Crystal & Space group & System & Functional & Remark & Result \\
\hline
trigonal SrBe$_{2}$N$_{2}$ & P$\bar{3}$m1 & - & ML-HSE06 with spin-orbit coupling where it matters, over all directions & - & m$_{e}$* 0.48 m₀ \\
interface of AlGaSb (Al content 25%) with Al$_{0.875}$Ga$_{0.125}$As$_{0.125}$Sb$_{0.875}$ on a (001) GaSb substrate & - & - & ML-HSE06 + SOC & this method failed a lab check & conduction-band edge of Al$_{0.875}$Ga$_{0.125}$As$_{0.125}$Sb$_{0.875}$ above that of Al$_{0.25}$Ga$_{0.75}$Sb 0.21 eV \\
orthorhombic NiSn$_{2}$O$_{3}$ & Pnma & - & ML-HSE06 & - & high-frequency dielectric constant 6.73 \\
orthorhombic indium orthovanadate & Cmmm & (100) surface plane & ML-r2SCAN+U & - & surface energy 0.68 J/m² \\